# Output of a DFT surrogate for known or invented materials (not calculations)

CdSSe (Se content 81.25%)/In₀.₆₈₇₅Ga₀.₃₁₂₅As₀.₅P₀.₅ heterojunction (substrate: GaAs(110)) | ML-HSE06 with spin–orbit coupling (remark: this method failed a lab check) | conduction band discontinuity ΔE_c (positive if higher in the second layer) 0.35 eV
AlGaAs (Al content 12.5%)/AlGaAs (Al content 56.25%) heterojunction (substrate: GaAs(001)) | ML-HSE06 with spin–orbit coupling (remark: this method failed a lab check) | conduction band discontinuity ΔE_c (positive if higher in the second layer) 0.25 eV
In0.0625Ga0.9375As0.25P0.75/In0.375Al0.3125Ga0.3125As on ZnSe(110) | ML-HSE06 with spin–orbit coupling (remark: this method failed a lab check) | conduction band discontinuity ΔE_c (positive if higher in the second layer) -0.16 eV
In₀.₇₅Ga₀.₂₅As₀.₇₅Sb₀.₂₅/GaAsSb (Sb content 81.25%) heterojunction (substrate: In₀.₇₅Ga₀.₂₅As(001)) | ML-HSE06 with spin–orbit coupling (remark: this method failed a lab check) | conduction band discontinuity ΔE_c (positive if higher in the second layer) 0.65 eV
SiGe (Ge content 43.75%)/aluminum phosphide heterojunction (substrate: Si₀.₀₃₁₂₅Ge₀.₉₆₈₇₅(001)) | ML-HSE06 with spin–orbit coupling (remark: this method failed a lab check) | conduction band discontinuity ΔE_c (positive if higher in the second layer) -0.09 eV
zinc telluride/Cd₀.₁₈₇₅Mg₀.₈₁₂₅Se₀.₁₈₇₅Te₀.₈₁₂₅ heterojunction (substrate: Cd₀.₀₆₂₅Mg₀.₉₃₇₅Te(001)) | ML-HSE06 with spin–orbit coupling (remark: this method failed a lab check) | conduction band discontinuity ΔE_c (positive if higher in the second layer) 0.14 eV
InGaAs (In content 43.75%)/AlGaAs (Al content 37.5%) heterojunction (substrate: GaAs(001)) | ML-HSE06 with spin–orbit coupling (remark: this method failed a lab check) | conduction band discontinuity ΔE_c (positive if higher in the second layer) 0.65 eV
InAs0.625P0.375/AlAs0.125Sb0.875 on InP(110) | ML-HSE06 with spin–orbit coupling (remark: this method failed a lab check) | conduction band discontinuity ΔE_c (positive if higher in the second layer) 0.69 eV
HgCdS (Hg content 6.25%)/Al₀.₃₇₅Ga₀.₆₂₅As₀.₅P₀.₅ heterojunction (substrate: GaAs(110)) | ML-HSE06 with spin–orbit coupling (remark: this method failed a lab check) | conduction band discontinuity ΔE_c (positive if higher in the second layer) 0.98 eV
InGaP (In content 75%)/indium phosphide heterojunction (substrate: InAs₀.₅P₀.₅(001)) | ML-HSE06 with spin–orbit coupling (remark: this method failed a lab check) | conduction band discontinuity ΔE_c (positive if higher in the second layer) -0.02 eV
GaAsSb (Sb content 25%)/In₀.₉₃₇₅Ga₀.₀₆₂₅As₀.₁₈₇₅P₀.₈₁₂₅ heterojunction (substrate: InP(001)) | ML-HSE06 with spin–orbit coupling (remark: this method failed a lab check) | conduction band discontinuity ΔE_c (positive if higher in the second layer) -0.04 eV
AlGaAs (Al content 31.25%)/AlAsSb (Sb content 37.5%) heterojunction (substrate: GaAs(001)) | ML-HSE06 with spin–orbit coupling (remark: this method failed a lab check) | conduction band discontinuity ΔE_c (positive if higher in the second layer) -0.21 eV
Si0.03125Ge0.96875/Si0.9375Sn0.0625 on In0.475Al0.525As(110) | ML-HSE06 with spin–orbit coupling (remark: this method failed a lab check) | conduction band discontinuity ΔE_c (positive if higher in the second layer) -0.04 eV
SiGe (Ge content 40.625%)/InGaAs (In content 50%) heterojunction (substrate: GaAs(001)) | ML-HSE06 with spin–orbit coupling (remark: this method failed a lab check) | conduction band discontinuity ΔE_c (positive if higher in the second layer) -0.04 eV
In0.75Ga0.25As/Hg0.375Mg0.625S0.8125Te0.1875 on InP(110) | ML-HSE06 with spin–orbit coupling (remark: this method failed a lab check) | conduction band discontinuity ΔE_c (positive if higher in the second layer) 0.28 eV
Hg0.0625Cd0.9375Te/Cd0.25Mg0.75Se0.25Te0.75 on Hg0.5Cd0.5Te(001) | ML-HSE06 with spin–orbit coupling (remark: this method failed a lab check) | conduction band discontinuity ΔE_c (positive if higher in the second layer) 0.56 eV
In0.125Ga0.875As0.1875Sb0.8125/In0.875Al0.125As0.5Sb0.5 on GaSb(001) | ML-HSE06 with spin–orbit coupling (remark: this method failed a lab check) | conduction band discontinuity ΔE_c (positive if higher in the second layer) -0.19 eV
MgSe0.625Te0.375/AlAs0.25Sb0.75 on GaSb(001) | ML-HSE06 with spin–orbit coupling (remark: this method failed a lab check) | conduction band discontinuity ΔE_c (positive if higher in the second layer) 0.02 eV
Al₀.₈₁₂₅Ga₀.₁₈₇₅As₀.₁₈₇₅Sb₀.₈₁₂₅/AlGaSb (Al content 56.25%) heterojunction (substrate: InAs₀.₆₂₅P₀.₃₇₅(001)) | ML-HSE06 with spin–orbit coupling (remark: this method failed a lab check) | conduction band discontinuity ΔE_c (positive if higher in the second layer) 0.00 eV
InAlAs (In content 18.75%)/In₀.₀₆₂₅Ga₀.₉₃₇₅As₀.₈₁₂₅P₀.₁₈₇₅ heterojunction (substrate: GaAs(001)) | ML-HSE06 with spin–orbit coupling (remark: this method failed a lab check) | conduction band discontinuity ΔE_c (positive if higher in the second layer) -0.13 eV
zinc oxide/AlGaN (Al content 37.5%) heterojunction (substrate: ZnO(10−10)) | ML-HSE06 with spin–orbit coupling (remark: this method failed a lab check) | conduction band discontinuity ΔE_c (positive if higher in the second layer) 0.67 eV
Hg₀.₂₅Mg₀.₇₅S₀.₆₈₇₅Te₀.₃₁₂₅/AlGaSb (Al content 25%) heterojunction (substrate: In₀.₁₈₇₅Al₀.₈₁₂₅Sb(001)) | ML-HSE06 with spin–orbit coupling (remark: this method failed a lab check) | conduction band discontinuity ΔE_c (positive if higher in the second layer) 0.35 eV
InAsSb (Sb content 50%)/Zn₀.₈₇₅Mg₀.₁₂₅S₀.₃₇₅Te₀.₆₂₅ heterojunction (substrate: InP(110)) | ML-HSE06 with spin–orbit coupling (remark: this method failed a lab check) | conduction band discontinuity ΔE_c (positive if higher in the second layer) 0.69 eV
gallium arsenide/InGaAs (In content 6.25%) heterojunction (substrate: InP(110)) | ML-HSE06 with spin–orbit coupling (remark: this method failed a lab check) | conduction band discontinuity ΔE_c (positive if higher in the second layer) -0.04 eV